Estimates for ideal, clean interfaces

Within ML-estimated r²SCAN+rVV10, a HoHg(100)/K(100) junction is found to have a work of separation of 0.98 J/m².
Within ML-estimated r²SCAN+rVV10, P63/mmc PdTe(0001) on P21/m ZrS3(001) (remark: this method failed a lab check: work of separation) is found to have a work of separation of 0.63 J/m².
Within ML-estimated r²SCAN+rVV10, a K(110)/NbFeSb(100) junction (remark: this method failed a lab check: work of separation) is found to have a work of separation of 0.93 J/m².
an YH₂(110)/TiO₂(101) [I4₁/amd] junction was studied in ML-estimated r²SCAN+rVV10 (remark: this method failed a lab check: work of separation), where its work of separation equals 1.83 J/m².
Within ML-estimated r²SCAN+rVV10, a BeTe(110)/BiInO₃(100) junction is found to have a work of separation of 1.65 J/m².
a ZrGe₂(001)/TiN(100) junction was studied in ML-estimated r²SCAN+rVV10, where its work of separation equals 1.45 J/m².
a CuTe(001)/Sr(10-11) junction was studied in ML-estimated r²SCAN+rVV10, where its work of separation equals 1.61 J/m².
a LaRh(010)/Cr₂AlC(0001) junction was studied in ML-estimated r²SCAN+rVV10, where its work of separation equals 2.8 J/m².